TaNi₃(010)/BiSe₂(100)
functional: ML-r2SCAN+rVV10
remark: this method failed a lab check
ideal work of separation: 3.10 J m-2

HfAlCuS₄ (100) (Imma, orthorhombic)
functional: ML-r2SCAN meta-GGA
γ_surf: 0.57 J m-2

Pb3HfO8 (P3221)
functional: ML-r2SCAN meta-GGA
ΔHf: -1.50 eV per atom

Al₂O₃/LaNi interface
functional: ML-r2SCAN meta-GGA
remark: a learned potential made the glass
unrelaxed work of adhesion: 2.63 J m-2

Fe2In2S (R-3m), (0001) surface
functional: ML-r2SCAN meta-GGA
γ_surf: 0.65 J m-2

amorphous Ta76Ti18B6 oxide
functional: ML-r2SCAN+rVV10
remark: a learned potential made the glass
E-modulus: 93 GPa

MnHg3 (P63/mmc), (30-31) surface
functional: ML-r2SCAN meta-GGA
work function Φ: 4.23 eV

Rh₃Fe₂In₃ (Fm3̄m, cubic)
functional: ML-r2SCAN, quasi-harmonic to first order
r²SCAN orientation-averaged coefficient of linear thermal expansion at 300 K: 12.6 ×10⁻⁶ K⁻¹

MgSb₂O₆(001)/AlAs(110) interface
functional: ML-r2SCAN+rVV10 with HSE06 band edges
VBO (MgSb₂O₆ relative to AlAs): -2.30 eV

AlIn₅Sr₆ (Cmmm, orthorhombic)
functional: ML-r2SCAN meta-GGA
Drude plasma energy ħΩ_p: 4.81 eV

Pb₅F₁₂ (P2₁/c, monoclinic)
functional: ML-r2SCAN and r2SCAN+rVV10
static εr: 25.0

In₀.₁₂₅Al₀.₂₅Ga₀.₆₂₅As/AlP₁₋ₓSbₓ (x = 0.625), strained to InP (001)
functional: ML-HSE06 + spin-orbit coupling
remark: this method failed a lab check
VBO (In₀.₁₂₅Al₀.₂₅Ga₀.₆₂₅As relative to AlP₀.₃₇₅Sb₀.₆₂₅): -0.02 eV